Crystal  Symmetry  System  Method  Remark  Result
SSe<sub>2</sub>Zr<sub>2</sub>  C2/m  neutral vacancy on the S sublattice, in the sulfur-rich limit  ML-r2SCAN+rVV10  -  energy of formation 4.34 eV
amorphous Si70Ge22Sr8 oxide  -  -  ML-r2SCAN with HSE06's shift  a learned potential made the glass; this method failed a lab check  predicted E<sub>Tauc</sub> 5.82 eV
interface of GaAsSb (Sb fraction 0.6875) with InAlAs (In fraction 0.625) grown on AlSb(001)  -  -  ML-HSE06 + SOC  this method failed a lab check  CBO (In<sub>0.625</sub>Al<sub>0.375</sub>As relative to GaAs<sub>0.3125</sub>Sb<sub>0.6875</sub>) -0.04 eV
Ba<sub>2</sub>F<sub>11</sub>Ga<sub>2</sub>K  I4/mmm  -  ML-r2SCAN  -  m<sub>e</sub>* 0.58 mₑ
C12H16MnN2O8  Imm2  -  ML-r2SCAN+rVV10 and HSE06  -  high-frequency dielectric constant 2.62
Bi<sub>2</sub>O<sub>3</sub>(−101)–Pb(001) interface  -  -  ML-r2SCAN+rVV10 with HSE06 band edges  -  electron barrier height 1.38 eV
interface of AlAsP (P fraction 0.3125) with InGaP (In fraction 0.625) grown on GaAs(001)  -  -  ML-HSE06 + SOC  this method failed a lab check  CBO (In<sub>0.625</sub>Ga<sub>0.375</sub>P relative to AlAs<sub>0.6875</sub>P<sub>0.3125</sub>) 0.04 eV
HfO<sub>8</sub>Th<sub>3</sub>  P2<sub>1</sub>/c  Hf interstitial migration, ion charge: 2, path: the easiest  ML-HSE06 on a learned potential's paths  -  migration energy 1.59 eV
amorphous Ge<sub>0.69</sub>Te<sub>0.31</sub>  -  -  ML-r2SCAN+rVV10  a learned potential made the glass  formation energy relative to the pure elements 0.14 eV/atom
As<sub>4</sub>GeHg<sub>2</sub>Ti(114) slab  I-4  -  ML-PBEsol  -  surface energy σ 0.58 J/m²
MnSc2Ge  Cmcm  -  ML-r2SCAN, quasi-harmonic to first order  -  mean linear thermal expansion coefficient at room temperature from r2SCAN 13.0 ppm/°C
In<sub>3</sub>Na<sub>3</sub>O<sub>8</sub>Sn  R-3m  -  ML-HSE06  -  predicted energy band gap 3.77 eV
Ag<sub>2</sub>SnZn  P4/mmm  -  ML-r2SCAN  -  predicted energy band gap 0.00 eV
F<sub>2</sub>O<sub>2</sub>Zr  P2/c  -  ML-r2SCAN+U+rVV10  without LO-TO splitting  highest phonon wavenumber at q = 0 (without LO–TO splitting) 1246 1/cm
NiPdSi<sub>2</sub>Sr  P4/nmm  -  ML-r2SCAN  -  bulk modulus K 106 GPa
Ta<sub>3</sub>Co gate electrode on amorphous HfO<sub>2</sub>  -  -  ML-r2SCAN  a learned potential made the glass; this method failed a lab check  effective work function 3.77 eV
Ga<sub>3</sub>N<sub>4</sub>Y  P3m1  interstitial Y  ML-r2SCAN with HSE06 band edges  further charges may be stable  donor level (1+/0) above E<sub>v</sub> 2.30 eV
film of Au<sub>3</sub>Cu on BAs(110)  -  -  ML-r2SCAN  -  areal energy density of the interface 1.26 J/m²
amorphous P12Ge10Te47Se31  -  -  ML-r2SCAN+rVV10  a learned potential made the glass  Young's modulus E 17.3 GPa
BrF<sub>3</sub>O<sub>12</sub>ReTc<sub>3</sub>  P-4  Se substitutional on F, at the defect's most favorable μ limit  ML-r2SCAN with HSE06 band edges  further charges may be stable  defect formation energy E^f for a mid-gap Fermi level 2.34 eV
interface of In<sub>0.875</sub>Al<sub>0.125</sub>As<sub>0.5</sub>P<sub>0.5</sub> with GaAsSb (Sb fraction 0.25) grown on In<sub>0.75</sub>Al<sub>0.25</sub>As(001)  -  -  ML-HSE06 + SOC  this method failed a lab check  VBO (In<sub>0.875</sub>Al<sub>0.125</sub>As<sub>0.5</sub>P<sub>0.5</sub> relative to GaAs<sub>0.75</sub>Sb<sub>0.25</sub>) -0.60 eV
BiGeTe3  P1  at 300 K  ML-r2SCAN+rVV10  -  κ<sub>L</sub> (isotopically pure) 1.01 W/m-K
amorphous La44Sr36Si14Ta6 oxide  -  -  ML-r2SCAN  a learned potential made the glass  predicted band gap (tail states included) 3.82 eV
amorphous Se<sub>0.58</sub>Ge<sub>0.25</sub>Te<sub>0.17</sub>  -  -  an ML model of a learned potential  -  dens. 4.26 g cm⁻³